Estimates for ideal, clean interfaces

Task: estimate the ML-r2SCAN+rVV10 result for RuAs2(010) covered by LaH2(111) (remark: this method failed a lab check: work of separation).
Answer: work of separation 1.93 J/m²

Q: What does ML-r2SCAN+rVV10 give for Ag(111) on TiAl-ended Ti3AlC(111) (antiperovskite structure) (remark: this method has passed no lab check, and failed one on pairs that react)?
A: The work of separation is 2.82 J/m².

Task: estimate the ML-r2SCAN+rVV10 result for Li2AgSb(100) covered by ZrRu(100) (remark: this method failed a lab check: work of separation).
Answer: work of separation 2.35 J/m²

Task: estimate the ML-r2SCAN+rVV10 result for B(10-11) covered by YNi2(111) (remark: this method failed a lab check: work of separation).
Answer: work of separation 4.56 J/m²

Task: estimate the ML-r2SCAN+rVV10 result for HfC(100) covered by TaS3(10-2).
Answer: work of separation 0.97 J/m²

Task: estimate the ML-r2SCAN+rVV10 result for AlTaO4(010) covered by BiGaO3(100).
Answer: work of separation 1.43 J/m²

Q: What does ML-r2SCAN+rVV10 give for TiNiSn(110) covered by ScAl3(100) (remark: this method failed a lab check: work of separation)?
A: The work of separation is 2.89 J/m².

Task: estimate the ML-r2SCAN+rVV10 result for ZrSiS(001) covered by MoN(10-10).
Answer: work of separation 0.98 J/m²